{"formula": "B5C2(011)", "sg": "Aea2, no. 41", "case": "from the bulk band edges", "xc": "ML-hybrid DFT (HSE06)", "ionization potential (IP) [eV]": 6.3}
{"formula": "Ga3InAs4(0001)", "sg": "R3, no. 146", "case": "from the bulk band edges", "xc": "ML-DFT (r2SCAN)", "ionization potential (IP) [eV]": 4.9}
{"formula": "Mg3Sr3As2P4(10-1)", "sg": "P-1, no. 2", "case": "from the bulk band edges", "xc": "ML-hybrid DFT (HSE06)", "ionization potential (IP) [eV]": 3.5}
{"formula": "Mg3FeInN4", "sg": "P-42m", "case": "(221) surface, from the bulk band edges", "xc": "ML-DFT (r2SCAN)", "ionization potential (IP) [eV]": 4.1}
{"formula": "Ca2CuZn2P3(11-20)", "sg": "P6_3/mmc, no. 194", "case": "from the bulk band edges", "xc": "ML-DFT (r2SCAN)", "ionization potential (IP) [eV]": 3.5}
{"formula": "Bi2Ti4O11", "sg": "C2/m", "case": "(001) surface, from the bulk band edges", "xc": "ML-hybrid DFT (HSE06)", "ionization potential (IP) [eV]": 6.7}
{"formula": "dipotassium pentaselenide(001)", "sg": "P2_12_12_1, no. 19", "case": "from the bulk band edges", "xc": "ML-r²SCAN+rVV10", "ionization potential (IP) [eV]": 4.5}
{"formula": "Bi2O2Se", "sg": "I4/mmm", "case": "(103) surface, from the bulk band edges", "xc": "ML-hybrid DFT (HSE06)", "ionization potential (IP) [eV]": 5.3}
{"formula": "Mg2ZnHfO5", "sg": "Cmc21", "case": "(100) surface, from the bulk band edges", "xc": "ML-hybrid DFT (HSE06)", "ionization potential (IP) [eV]": 6.6}
{"formula": "lithium cyanate(100)", "sg": "P2_1/m, no. 11", "case": "from the bulk band edges", "xc": "ML-r²SCAN+rVV10", "ionization potential (IP) [eV]": 6.4}
{"formula": "Nd2ZrO5(010)", "sg": "Cmc2_1, no. 36", "case": "from the bulk band edges", "xc": "ML-DFT (r2SCAN)", "remark": "4f levels left out", "ionization potential (IP) [eV]": 6.6}
{"formula": "Li2PdO3(131)", "sg": "C2/m, no. 12", "case": "from the bulk band edges", "xc": "ML-hybrid DFT (HSE06)", "ionization potential (IP) [eV]": 6.8}